ML-r2SCAN on a learned potential's paths gives Rh vacancy hopping in RhCr2 in P-31m (path: the easiest) a migration barrier of 1.55 eV. ML-r2SCAN+rVV10 on a learned potential's paths gives La vacancy hopping in Bi2LaCs3S6 in C2/m (ion charge: 1, path: the easiest) a migration barrier of 2.04 eV. ML-r2SCAN on a learned potential's paths gives migration of the Ni interstitial in GaInNi4O7 in P6_3/mmc (ion charge: 2, path: the easiest) a migration barrier of 1.06 eV. ML-HSE06 on a learned potential's paths gives Ag migration by the interstitial mechanism in Ta3Cr2Ag5O16 in P-6 (charge: 2, path: the easiest) a migration barrier of 0.47 eV. ML-r2SCAN on a learned potential's paths predicts that migration of the Zn interstitial in Zn3P in Pm-3m (ion charge: 1, path: the easiest) has a migration barrier of 0.13 eV. ML-r2SCAN on a learned potential's paths predicts that Hf vacancy hopping in Hf4Al3Ge3Ir2 in C2/m (path: the easiest) has a migration barrier of 2.76 eV. ML-HSE06 on a learned potential's paths predicts that Cu vacancy hopping in copper gallium sulfide in I-42d (ion charge: 1, path: the easiest) has a migration barrier of 1.01 eV. ML-r2SCAN+rVV10 on a learned potential's paths predicts that In vacancy hopping in InAgGeS3 in Cmcm (ion charge: 1, path: the easiest) has a migration barrier of 1.09 eV. ML-HSE06 on a learned potential's paths predicts that Ag migration by the vacancy mechanism in Ag2SiS3 in Cc (charge: 1, path: the easiest) has a migration barrier of 0.19 eV. ML-r2SCAN+U+rVV10 on a learned potential's paths gives Cl vacancy hopping in nickel chloride in R-3m (ion charge: -1, path: the easiest) a migration barrier of 1.15 eV. ML-r2SCAN on a learned potential's paths gives Ca vacancy hopping in Ag5MgCa12 in Immm (path: the easiest) a migration barrier of 0.42 eV. ML-r2SCAN on a learned potential's paths predicts that O migration by the vacancy mechanism in Cs2K2OBr2 in I4/mmm (charge: -2, path: the easiest) has a migration barrier of 1.10 eV. ML-r2SCAN on a learned potential's paths gives migration of the Mg interstitial in MgCd3Se4 in I-42m (ion charge: 2, path: the easiest) a migration barrier of 0.90 eV. ML-r2SCAN on a learned potential's paths gives migration of the Li interstitial in Fe2LiGe in Pmmn (path: the easiest) a migration barrier of 0.18 eV. ML-HSE06 on a learned potential's paths gives La vacancy hopping in LaSiP3 in P2_1/c (ion charge: 3, path: the easiest) a migration barrier of 1.53 eV. ML-r2SCAN on a learned potential's paths predicts that Mo vacancy hopping in Mo8N5 in R-3m (path: the easiest) has a migration barrier of 2.54 eV.